Output of a DFT surrogate.

Compound & Symmetry & System & Functional & Remark & Result \\
\hline
In0.5Ga0.5As/In0.6875Al0.3125P heterostructure on In0.5Ga0.5As(001) & - & - & ML-HSE06 with spin–orbit coupling & this method failed a lab check & electron barrier from the first layer into the second 0.71 eV \\
CoIr2O4 & Fd-3m & - & ML-r2SCAN+U and HSE06 & - & static permittivity 10.0 \\
Ba2GeN & P2_1/c & neutral V_Ge, germanium chemical potential at its upper limit & ML-r2SCAN+rVV10 & - & defect formation energy 1.57 eV \\
MgMnZn3Se5 & P2_1 & - & ML-r2SCAN+rVV10 & - & energy of formation -0.96 eV/atom \\